{"compound": "Li2H4S2ICl", "space_group": "Cc", "system": "(001) surface", "method": "ML-r²SCAN+rVV10", "ionization energy [eV]": 6.5}
{"compound": "CaFe12B6", "space_group": "R-3m", "system": "(01-18)-oriented surface", "method": "ML-DFT (r2SCAN)", "meta-GGA (r2SCAN) adsorption energy for *H [eV]": -0.9}
{"compound": "silver orthosilicate", "space_group": "P42/n", "system": "F_O center", "method": "ML-DD-RSH-CAM", "remark": "further charges may be stable", "transition level ε(0/-) measured from the VBM [eV]": 2.4}
{"compound": "Ca(111) on B-ended TiB2(0001) (aluminium diboride structure)", "method": "ML-r²SCAN+rVV10", "remark": "this method failed a lab check", "ideal work of separation (W_sep) [J/m²]": 3.8}
{"compound": "monolayer titanium trisulfide/nickel (111) interface", "method": "ML-r²SCAN+rVV10 with HSE06 band edges", "remark": "this method failed a lab check", "n-type Schottky barrier [eV]": 0.2}
{"compound": "monolayer gallium telluride/rhenium (10-10) interface", "method": "ML-r²SCAN+rVV10 with HSE06 band edges", "remark": "this method failed a lab check", "n-type Schottky barrier [eV]": 0.9}
{"compound": "TiAl(101) on Na2O(111) (antifluorite structure)", "method": "ML-r²SCAN+rVV10 with HSE06 band edges", "n-type Schottky barrier [eV]": 2.4}
{"compound": "ordered CaTe0.125S0.875", "space_group": "R3m", "method": "ML-r²SCAN and r²SCAN+rVV10", "ion-clamped dielectric constant": 4.2}